ML estimates for known or invented materials (not calculations)

Calculations on Na<sub>6</sub>O<sub>8</sub>W [P4<sub>2</sub>/n, #86] with ML-r2SCAN yield a hole mass of 22.6 m_e.
Calculations on SrLaLiTe3 [Cmcm] with ML-r2SCAN+rVV10 yield a hole mass of 0.91 m_e.
With ML-r2SCAN+U, we obtain for Bi<sub>3</sub>Ge<sub>4</sub>O<sub>10</sub> [C2, #5] a hole mass of 2.14 m_e.
Calculations on AsGa<sub>4</sub>LaO<sub>12</sub>Si [R-3m, #166] with ML-r2SCAN yield a hole mass of 3.22 m_e.
With ML-r2SCAN+rVV10, we obtain for RbSbYb [P4/nmm, #129] a hole mass of 46 m_e.
Calculations on AgPN2 [I-42d] with ML-r2SCAN yield a hole mass of 1.48 m_e.
With ML-r2SCAN+rVV10, we obtain for Al<sub>16</sub>O<sub>3</sub>Se<sub>21</sub> [P-1, #2] a hole mass of 2.29 m_e.
With ML-r2SCAN, we obtain for Ba11CaZnSn9Se6O16 [P-3m1] a hole mass of 0.83 m_e.
With ML-r2SCAN, we obtain for Na<sub>6</sub>O<sub>24</sub>P<sub>2</sub>Sn<sub>3</sub>V<sub>4</sub> [I-4m2, #119] a hole mass of 10.4 m_e.
With ML-r2SCAN, we obtain for Ba<sub>2</sub>GaNbO<sub>6</sub> [Fm-3m, #225] a hole mass of 2.03 m_e.
With ML-r2SCAN, we obtain for MgS<sub>14</sub>Ti<sub>4</sub>Y<sub>4</sub>Zn [C2/m, #12] a hole mass of 5.6 m_e.
With ML-r2SCAN+rVV10, we obtain for Br<sub>5</sub>KSr<sub>2</sub> [Immm, #71] a hole mass of 2.64 m_e.
With ML-r2SCAN, we obtain for Mo<sub>4</sub>O<sub>22</sub>P<sub>3</sub>Sb [Cc, #9] a hole mass of 13.3 m_e.
With ML-r2SCAN, we obtain for AsO<sub>8</sub>RbSb<sub>2</sub> [P-3, #147] a hole mass of 5.0 m_e.
With ML-r2SCAN, we obtain for Ba3SrS4 [Amm2] a hole mass of 0.98 m_e.
With ML-r2SCAN+rVV10, we obtain for K10Mn9Zn6O20 [C2/m] a hole mass of 8.7 m_e.
Calculations on KLiO<sub>3</sub>Th [Cmcm, #63] with ML-r2SCAN yield a hole mass of 3.3 m_e.
Calculations on Na2Sr2MgAg4O6 [Cc] with ML-r2SCAN yield a hole mass of 2.77 m_e.
With ML-r2SCAN, we obtain for Ca<sub>3</sub>O<sub>7</sub>Ti<sub>2</sub> [I4/mmm, #139] a hole mass of 2.04 m_e.
Calculations on BaFe<sub>2</sub>La<sub>2</sub>O<sub>7</sub> [I4mm, #107] with ML-r2SCAN+U yield a hole mass of 1.16 m_e.
Calculations on CsKSiTeSe2 [C2/m] with ML-r2SCAN+rVV10 yield a hole mass of 1.50 m_e.
Calculations on Al<sub>31</sub>O<sub>48</sub>Pd [R3, #146] with ML-r2SCAN yield a hole mass of 17.4 m_e.
With ML-r2SCAN+rVV10, we obtain for Br<sub>8</sub>C<sub>30</sub>Ca<sub>24</sub>CoO<sub>10</sub> [P-1, #2] a hole mass of 8.7 m_e.
With ML-r2SCAN+rVV10, we obtain for Ba<sub>3</sub>PtS<sub>2</sub> [Immm, #71] a hole mass of 0.97 m_e.
With ML-r2SCAN, we obtain for C<sub>14</sub>H<sub>19</sub>NO [Pc, #7] a hole mass of 10.2 m_e.
Calculations on BeCs<sub>2</sub>H<sub>6</sub>Zn [P2<sub>1</sub>/c, #14] with ML-r2SCAN yield a hole mass of 1.90 m_e.
With ML-r2SCAN+rVV10, we obtain for AgCl<sub>2</sub>H<sub>4</sub>N<sub>2</sub>O<sub>6</sub> [P-1, #2] a hole mass of 7.1 m_e.
Calculations on MoO<sub>7</sub>Sc<sub>3</sub> [C222<sub>1</sub>, #20] with ML-r2SCAN+U yield a hole mass of 3.23 m_e.
Calculations on Rb2LiCr(CAs)6 [P21/c] with ML-r2SCAN yield a hole mass of 1.92 m_e.
Calculations on MnO<sub>12</sub>Pt<sub>5</sub> [C2/m, #12] with ML-r2SCAN+U+rVV10 yield a hole mass of 4.0 m_e.
Calculations on Ca<sub>2</sub>Gd<sub>3</sub>NbO<sub>11</sub>Sb [P6<sub>3</sub>mc, #186] with ML-r2SCAN yield a hole mass of 6.8 m_e.
Calculations on C<sub>9</sub>H<sub>13</sub>N<sub>5</sub>S<sub>2</sub> [P-1, #2] with ML-r2SCAN+rVV10 yield a hole mass of 7.1 m_e.